Surrogate-model predictions

We ran ML-r2SCAN+rVV10 on Pm-3m TmTl(100) on Pm-3m TbMg(100) and found that its work of separation is 3.13 J/m².
We ran ML-r2SCAN+rVV10 on a Be(0001)/Mo-terminated Mo3Si(110) (A15 structure) stack (remark: this method has passed no lab check, and failed one on pairs that react) and found that its work of separation is 4.26 J/m².
We ran ML-r2SCAN+rVV10 on Im-3m Ta(100) on Ibam V6Si5(110) and found that its work of separation is 4.86 J/m².
When an Au(001)/ZrSi(210) (FeB structure) stack is calculated with ML-r2SCAN+rVV10 (remark: this method has passed no lab check, and failed one on pairs that react), the work of separation is 2.68 J/m².
When BaAu2O4(110) covered by PdGe(111) is calculated with ML-r2SCAN+rVV10 (remark: this method failed a lab check: work of separation), the work of separation is 1.96 J/m².
We ran ML-r2SCAN+rVV10 on P2/c YTaO4(010) on P42/nmc HfO2(100) and found that its work of separation is 1.78 J/m².
When TaNi3(001) covered by CoSn(10-10) is calculated with ML-r2SCAN+rVV10, the work of separation is 4.08 J/m².
We ran ML-r2SCAN+rVV10 on Lu2O3(110) covered by NaAlF4(010) and found that its work of separation is 1.28 J/m².
When NbSb2(20-1) covered by TaN(11-20) [P-62m] is calculated with ML-r2SCAN+rVV10, the work of separation is 0.87 J/m².
When La2TiO5(001) covered by YbSi2(10-11) is calculated with ML-r2SCAN+rVV10 (remark: this method failed a lab check: work of separation), the work of separation is 1.25 J/m².
When CuBSe2(110) covered by Ru7B3(10-10) is calculated with ML-r2SCAN+rVV10 (remark: this method failed a lab check: work of separation), the work of separation is 2.33 J/m².
We ran ML-r2SCAN+rVV10 on Ca3SnO(100) covered by Ni3Ge(100) (remark: this method failed a lab check: work of separation) and found that its work of separation is 1.47 J/m².
When CoSi2(110) covered by Cr3C(001) is calculated with ML-r2SCAN+rVV10, the work of separation is 4.88 J/m².
We ran ML-r2SCAN+rVV10 on TiRu(100) covered by ScS(100) and found that its work of separation is 2.71 J/m².
We ran ML-r2SCAN+rVV10 on TiSe2(0001) covered by Ta4AlC3(0001) and found that its work of separation is 2.11 J/m².
We ran ML-r2SCAN+rVV10 on F-43m GaSb(110) on P212121 BeO2H2(001) and found that its work of separation is 0.46 J/m².